Task: estimate the ML-r2SCAN result for Al4Fe3Ir4NdNi2Rb (P2/m, no. 10).
Answer: bulk elastic modulus 71 GPa